Approximate values: calculated results with some random noise added.

Approximate r²SCAN+rVV10 with HSE06 band edges predicts the E_c(Y2MoO6) - E_c(MgIn2S4) for C2/c Y2MoO6(100) on Fd-3m MgIn2S4(100) to be -0.7 eV.
The approximate r²SCAN prediction for the GB segregation free energy of F solute in Al at 800 K is about -0.8 eV.
Next is an interfacial Bi_Ge or Bi_Si defect in the Si0.75Ge0.25/Si(110) heterostructure (areal density 1.19 × 10¹⁴ cm⁻²) (remark: the alloy is an ordered stand-in), where approximate HSE puts the partitioning energy (bulk Si0.75Ge0.25 minus bulk Si) at -0.10 eV.
For the arsenic impurity occupying silicon site 4 in plane 4, surrounded by 4 Si, at an amorphous Ti0.50Si0.50 contact on silicon (sample 9), we find the approximate r²SCAN (VASP, relaxed, k points: 4) impurity segregation energy from the bulk to be about 0.04 eV.
The approximate HSE value of the binding energy for (N_O–V_La)× from N_O••• + V_La′′′ (energy released on pairing) for N on O's site next to a vacancy of La in hexagonal La2O3 (P-3m1) (remark: the host may rearrange around N_O–v_La(0); the host may rearrange around N_O(+3); N_O(+3) may not be converged) is about 2.81 eV.
Density functional theory with approximate HSE puts the interface segregation energy with respect to a bulk-like site in In0.5Al0.5As for Te_As at the In0.5Al0.5As/In0.5Ga0.5As(001) interface (areal density 1.44 × 10¹⁴ cm⁻²) at -0.26 eV.
System: interstitial Na at the Si0.75Ge0.25/Si(001) interface (areal density 1.69 × 10¹⁴ cm⁻²) (remark: the alloy is an ordered stand-in); functional: approximate r²SCAN; partitioning energy (bulk Si0.75Ge0.25 minus bulk Si): -0.2 eV.
As for the F–vacancy pair moving on the O sublattice in tetragonal O2Zr (P42/nmc, +3 charge state) (remark: The guest and the vacancy have formal charges of one sign, so they may repel, and be kept together only by the definition), the highest saddle-point energy for solute jumps with approximate r²SCAN comes out at about 0.15 eV.
The approximate r²SCAN number for the barrier to migration along the (0 0 1) plane of Ti_i diffusion in bulk 2H-MoS2 (P63/mmc, +2 charge state, unpaired electrons: 2) (remark: r2SCAN's barrier changed by -0.16 eV from the smaller supercell to the larger, so it may not be converged in the cell's size) is about 1.46 eV.
Within the approximate dielectric-dependent hybrid + SOC approximation, the E_c(SrZr0.25Hf0.75O3) - E_c(LaSc0.75In0.25O3) for LaSc0.75In0.25O3/SrZr0.25Hf0.75O3 on LaSc0.75In0.25O3(001) (remark: this method failed a lab check: barrier for electrons) takes the value about -0.9 eV.
In the approximate r²SCAN description of an interfacial Al_Ge or Al_Si defect in the Si0.5Ge0.5/Si(001) heterostructure (areal density 1.69 × 10¹⁴ cm⁻²) (remark: the alloy is an ordered stand-in), the partitioning energy (bulk Si0.5Ge0.5 minus bulk Si) is -0.36 eV.
[approximate HSE] The (+2/0) transition level above the valence band for substitutional Si on the Ga site adjacent to a H interstitial in monoclinic Ga2O3 is 3.6 eV.
The approximate r²SCAN+rVV10 with HSE06 band edges number for the E_v(Bi2Te2S) - E_v(Ge4As2Te7) of the Bi2Te2S(0001)/Ge4As2Te7(0001) heterojunction is -0.49 eV.
Approximate HSE06 + SOC | a SiGe (Ge fraction 0.5)/SiGe (Ge fraction 0.1875) heterostructure on a (001) Ge substrate | E_c(Si0.8125Ge0.1875) - E_c(Si0.5Ge0.5) | -0.2 eV
For a system consisting of Si on Sb's site next to a vacancy of Ga in zinc-blende GaSb (F-43m) (remark: Si_Sb–v_Ga can rearrange into a lower defect), the approximate HSE binding energy for neutral defects (energy released on pairing) is -0.3 eV.
